## Ti₆Mn₅Al₃W (No. 13)
ML-DFT (r2SCAN) results
incompressibility: 104 GPa

## Fe₃CoPd₃WF₂₄ (No. 7), at T = 300 K
ML-r2SCAN+U results
isotopically pure κ_ph: 1.68 W m⁻¹ K⁻¹

## ordered Ga₀.₂₅Al₀.₇₅N (No. 31), Cu-for-Ga substitution
ML-hybrid DFT (HSE06) results
remark: further charges may be stable
(0/1-) CTL above the VBM: 1.76 eV

## Ga2MoO6 (Cmc21)
ML-DFT (r2SCAN) results
electronic dielectric permittivity ε_el (r2SCAN meta-GGA): 4.10

## β-(Al₀.₃₇₅Ga₀.₆₂₅)₂O₃/β-Al₀.₇₅In₀.₂₅GaO₃ interface on a (001) β-AlGaO₃ substrate
an ML model of a dielectric-dependent hybrid with spin–orbit coupling results
remark: this method failed a lab check
valence band lineup (β-Al₀.₇₅Ga₁.₂₅O₃ measured from β-Al₀.₇₅In₀.₂₅GaO₃): -0.09 eV

## Mg₁₁V₅O₁₆ (No. 6)
ML-r2SCAN+U results
enthalpy of formation: -2.76 eV atom⁻¹

## AlHf4N3 (P-6m2), (30-31) surface
ML-DFT (r2SCAN) results
surface formation energy: 2.10 J/m^2

## amorphous 64P₂O₅-36In₂O₃ (mol%)
ML-r2SCAN+rVV10 results
remark: a learned potential made the glass
ρ: 3.83 g/cm^3

## (010)-oriented Y₃Ir₅ surface (No. 63)
ML-DFT (r2SCAN) results
H₂O adsorption energy (r2SCAN): -0.97 eV

## (010)-oriented Pm₂InTe surface (No. 63)
ML-r2SCAN+rVV10 results
workfunction: 3.46 eV

## GaN–amorphous Sm₀.₆Ga₀.₄O₁.₅ interface
ML-r2SCAN with hybrid band edges results
remark: a learned potential made the glass; this method failed a lab check; 4f levels left out
electron barrier height: 1.10 eV

## V₃Sn(110) (Pm3̄n) on top of Ga₂O₃(0001) (R3̄c), fit 2
ML-r2SCAN+rVV10 results
remark: this method failed a lab check
separation work: 3.21 J/m^2

## Nb₃Ni₂Si (No. 227)
ML-DFT (PBEsol) results
incompressibility: 212 GPa

## LaIr₃Si₂ (No. 38)
ML-DFT (r2SCAN) results
enthalpy of formation: -1.00 eV atom⁻¹

## Ba₃Sr₆Mg₇PPt₂ (No. 115)
ML-DFT (r2SCAN) results
plasma energy: 2.39 eV

## (0001)-oriented Sr₂W₂N₅ surface (No. 160)
ML-RPBE results
E_ad of H using RPBE: -0.67 eV

## GaN–amorphous Y₀.₈Dy₀.₂O₁.₅ interface
ML-r2SCAN with hybrid band edges results
remark: a learned potential made the glass; this method failed a lab check; 4f levels left out
electron barrier height: 1.31 eV

## Zr₃Tl (No. 194)
ML-DFT (r2SCAN) results
enthalpy of formation: -0.15 eV atom⁻¹

## InAlN (In fraction 0.125)/AlGaN (Al fraction 0.25) interface on a (101̄0) Al₀.₅Ga₀.₅N substrate
ML-HSE06 with spin–orbit coupling results
remark: this method failed a lab check
valence band lineup (In₀.₁₂₅Al₀.₈₇₅N measured from Al₀.₂₅Ga₀.₇₅N): -0.32 eV

## (001)-oriented Sc₄RuIr surface (No. 123)
ML-DFT (r2SCAN) results
surface formation energy: 0.93 J/m^2

## ordered Mg₀.₈₇₅Zn₀.₁₂₅O (No. 225)
ML-r2SCAN+U results
incompressibility: 169 GPa

## TlSnF₇ (No. 14)
ML-DFT (r2SCAN) results
enthalpy of formation: -2.38 eV atom⁻¹

## (0001)-oriented Be₅O₅F surface (No. 155)
ML-DFT (r2SCAN) results
surface formation energy: 0.79 J/m^2

## TaV₂/CdTe(110) Schottky contact
ML-r2SCAN with HSE06 band edges results
remark: this method failed a lab check
φ_Bn: -0.05 eV